Q: What does ML-HSE06 give for K5H3F2 in C2/m, no. 12?
A: The predicted band gap is 4.89 eV.

Task: estimate the ML-HSE06 result for CeThBr2F4 in Pm, no. 6.
Answer: predicted band gap 3.21 eV

Task: estimate the ML-HSE06 result for ZnAu2Sn in Cmcm.
Answer: predicted band gap 0.00 eV

Task: estimate the ML-HSE06 result for Zn(BF4)F in C2/c, no. 15.
Answer: predicted band gap 8.03 eV

Q: What does ML-DD-RSH-CAM with spin-orbit coupling give for ZnIn2SiN4 in Pmn21?
A: The predicted band gap is 2.57 eV.

Q: What does ML-HSE06 give for Ba2LaAlSe5 in Cmc21, no. 36?
A: The predicted band gap is 2.34 eV.

Task: estimate the ML-HSE06 result for La4ScPd15 in P4/mmm.
Answer: predicted band gap 0.00 eV

Task: estimate the ML-HSE06 result for LiAgMgF4 in Imma.
Answer: predicted band gap 4.31 eV

Task: estimate the ML-HSE06 result for Na3MnGa3O8 in R-3m, no. 166.
Answer: predicted band gap 4.10 eV

Task: estimate the ML-HSE06 result for Fr7Li2Ag3As2I6 in R-3m, no. 166.
Answer: predicted band gap 2.04 eV

Task: estimate the ML-HSE06 result for GdAl2TlB2O8F2 in Cmm2, no. 35.
Answer: predicted band gap 3.80 eV

Q: What does ML-HSE06 give for Ba3Mn2TiO9 in P63mc, no. 186?
A: The predicted band gap is 3.78 eV.

Q: What does ML-HSE06 give for SrZn2Bi2 in P-3m1, no. 164?
A: The predicted band gap is 0.00 eV.

Q: What does ML-HSE06 give for FeW4C2S4 in P2/m, no. 10?
A: The predicted band gap is 0.00 eV.

Task: estimate the ML-HSE06+D3 result for BaGeSb2 in I-42d, no. 122.
Answer: predicted band gap 0.00 eV

Task: estimate the ML-DD-r²SCANH with spin-orbit coupling result for Ra2Sb2O7 in C2/c.
Answer: predicted band gap 4.80 eV

Task: estimate the ML-HSE06 result for Ba2CaUO6 in P1, no. 1.
Answer: predicted band gap 4.07 eV

Task: estimate the ML-GW (G0W0 from r²SCAN) result for AgAlTi2O6 in R3m, no. 160.
Answer: predicted band gap 3.76 eV

Task: estimate the ML-HSE06 result for Ca3Pd7Ge4 in C2/m, no. 12.
Answer: predicted band gap 0.00 eV

Q: What does ML-HSE06 with spin-orbit coupling give for LuAlO2 in R-3m, no. 166?
A: The predicted band gap is 0.04 eV.

Task: estimate the ML-HSE06 result for MgNb8Sn7GePbO32 in Imm2.
Answer: predicted band gap 2.68 eV

Q: What does ML-G0W0 with spin-orbit coupling give for BaThP2 in R-3m, no. 166?
A: The predicted band gap is 0.73 eV.

Q: What does ML-HSE06 give for AcGaS3 in Pnma, no. 62?
A: The predicted band gap is 2.34 eV.

Q: What does ML-HSE06 give for Be2Ge2Sb3P in C2, no. 5?
A: The predicted band gap is 0.66 eV.